# Learned estimates of DFT results for known or invented materials (not first-principles results)

tetragonal Fe₅Ga₅Mg₆ [P4/mbm] by ML-r²SCAN => transverse sound speed 2.8 km/s
triclinic Ir₃Fe₂Ca [P1] by ML-r²SCAN => transverse sound speed 2.3 km/s
Mg2HfSn [P4/mmm] by ML-r²SCAN => transverse sound speed 2.7 km/s
monoclinic KYC₂O₆ [C2/c] by ML-r²SCAN => transverse sound speed 2.9 km/s
tetragonal Ti₄NbP₂ [P4₂/mnm] by ML-r²SCAN => transverse sound speed 4.0 km/s
trigonal RhBiSbO₆ [P312] by ML-r²SCAN => transverse sound speed 2.9 km/s
monoclinic Cr₂ScAgO₇ [C2] by ML-r2SCAN+U => transverse sound speed 2.9 km/s
tetragonal Ni₄Sr₂Ge₃P [P4̄m2] by ML-r²SCAN => transverse sound speed 2.7 km/s
SmNi5B5N2 [P4/mbm] by ML-r²SCAN => transverse sound speed 3.8 km/s
monoclinic C₆H₉Cl₃O₃ [P2₁] by ML-r2SCAN+rVV10 => transverse sound speed 1.9 km/s
trigonal MoVAsO₆ [P3̄1c] by ML-r2SCAN+U => transverse sound speed 4.3 km/s
cubic CuBa₂Te [Fm3̄m] by ML-r2SCAN+rVV10 => transverse sound speed 1.7 km/s
triclinic SnAg₃Zr₄ [P1] by ML-r²SCAN => transverse sound speed 2.0 km/s
triclinic V₇CrMg₃₂O₄₀ [P1̄] by ML-r2SCAN+U => transverse sound speed 5.5 km/s
tetragonal Bi₂Li₂La [I4/mmm] by ML-r²SCAN => transverse sound speed 1.5 km/s
triclinic In₂ScNa₃S₆ [P1̄] by ML-r²SCAN => transverse sound speed 2.9 km/s